Within ML-r2SCAN+rVV10, Al(111) on a Si-terminated X1 oxyorthosilicate-type La2SiO5(010) substrate (remark: this method failed a lab check) is found to have a W_sep of 0.85 J m⁻².